Zn₂GeS₄ (No. 62), neutral point defect V_S, sulfur chemical potential at its upper limit by ML-r2SCAN -> formation energy 1.99 eV
gadolinium gallium antimonide Gd₅GaSb₃ (No. 193), neutral point defect V_Ga, gallium chemical potential at its upper limit by ML-r2SCAN -> formation energy 0.95 eV